Estimated by a model fitted to DFT

ML-predicted HSE06 gives P on the C site next to an interstitial vanadium atom in 4H-carborundum an E_bind ((P_C–vanadium_i)¹⁺ formed from P_C¹⁺ + vanadium_i⁰, positive if bound) of 0.28 eV.
ML-HSE06 predicts that the V_O–Be_i complex in rutile germanium oxide in P42/mnm has an E_bind ((V_O–Be_i)⁰ formed from V_O⁰ + Be_i²⁺ + 2 e⁻, positive if bound) of 1.34 eV.
estimated HSE06 gives the In_Hf–N_i complex in monoclinic hafnium dioxide in P21/c an E_bind ((In_Hf–N_i)⁴⁻ formed from In_Hf¹⁻ + N_i³⁻, positive if bound) of -0.42 eV.
ML-predicted HSE06 predicts that Be on Ti's site next to Fe on Ti's site in tetragonal SrTiO3 in I4/mcm has an E_bind ((Be_Ti–Fe_Ti)¹⁺ formed from Be_Ti⁰ + Fe_Ti¹⁺, positive if bound) of 0.34 eV.
ML-estimated HSE06 gives Ba on Zr's site next to Li on Zr's site in monoclinic ZrO2 in P21/c an E_bind ((Ba_Zr–Li_Zr)³⁻ formed from Ba_Zr²⁻ + Li_Zr¹⁻, positive if bound) of 1.52 eV.
ML-HSE06 gives the Sn_Ga–W_Ga complex in GaAs (gallium monoarsenide) an E_bind (neutral pair from neutral constituents, positive if bound) of 0.37 eV.
ML-predicted HSE06 gives the C_Ga–Li_i complex in GaN (gallium mononitride) an E_bind (neutral pair from neutral constituents, positive if bound) of 0.95 eV.
ML-estimated HSE06 predicts that the Cd_Ga–Cl_O complex in monoclinic gallia (remark: shallow levels aren't counted) has a trap level Et − Ev (1+/0) of 0.53 eV.
surrogate HSE06 predicts that the K_i–Li_i complex in theta-aluminium oxide in C2/m has an E_bind (neutral pair from neutral constituents, positive if bound) of 1.78 eV.
ML-estimated HSE06 gives the N_i–Ni_i complex in Si (elemental silicon) (remark: shallow levels aren't counted) a trap level Et − Ev (1+/0) of 0.5 eV.
surrogate HSE06 predicts that the Al_Hf–Mg_Hf complex in zircon-type hafnium(IV) silicate has an E_bind ((Al_Hf–Mg_Hf)¹⁻ formed from Al_Hf¹⁻ + Mg_Hf⁰, positive if bound) of 0.88 eV.
estimated HSE06 predicts that the F_O–Hf_Mg complex in MgO (magnesium monoxide) has an E_bind ((F_O–Hf_Mg)¹⁺ formed from F_O¹⁺ + Hf_Mg⁰, positive if bound) of 0.4 eV.
ML-predicted HSE06 gives the K_i–O_i complex in monoclinic InGaZnO4 (indium gallium zinc oxide) in P2/m (alloy in an ordered configuration) (remark: shallow levels aren't counted) a trap level Et − Ev (1+/1-) of 2.22 eV.
ML-estimated HSE06 predicts that diffusion of interstitial C in zircon-type ZrSiO4 in I41/amd (charge state -2) has a migration barrier of 1.29 eV.
ML-HSE06 predicts that the Re_Al–Re_Al complex in AlN (aluminium nitride) (remark: shallow levels aren't counted) has a trap level Et − Ev (4+/3+) of 0.96 eV.
ML-predicted r2SCAN gives diffusion of interstitial Sb in garnet Y3Al5O12 in Ia-3d (charge state -1) a migration barrier of 0.73 eV.
ML-HSE06 gives the Ag_Zn–F_i complex in ZnO (zinc monoxide) (remark: shallow levels aren't counted) a trap depth Ec − Et (0/1-) of 1.73 eV.
ML-estimated HSE06 gives W on the B site next to an interstitial vanadium atom in hexagonal boron nitride an E_bind ((W_B–vanadium_i)¹⁺ formed from W_B⁰ + vanadium_i¹⁺, positive if bound) of 2.1 eV.
surrogate HSE06 predicts that the Nb_Ti–Re_Ti complex in rutile titanium(IV) oxide in P42/mnm (remark: shallow levels aren't counted) has a trap level Et − Ev (3+/2+) of 2.42 eV.
estimated HSE06 predicts that interstitial C next to interstitial Cu in cubic BAs in F-43m has an E_bind (EF = Ev + Eg/2, positive if bound) of 0.77 eV.
surrogate r2SCAN gives diffusion of interstitial Zr in InP (indium monophosphide) (charge state +1) a migration barrier of 1.65 eV.
ML-estimated HSE06 gives Ag on Si's site next to C on Si's site in β-Si3N4 in P63/m an E_bind (n-type limit, EF = Ec, positive if bound) of -1.82 eV.
ML-HSE06 predicts that an interstitial Cu atom next to an interstitial vanadium atom in ZnTe (zinc telluride) has an E_bind ((Cu_i–vanadium_i)¹⁺ formed from Cu_i¹⁺ + vanadium_i⁰, positive if bound) of 0.39 eV.
ML-HSE06 predicts that the Sr_Si–Li_i complex in quartz (silicon(IV) oxide) in P3221 (remark: shallow levels aren't counted) has a trap level Et − Ev (2+/1+) of 0.39 eV.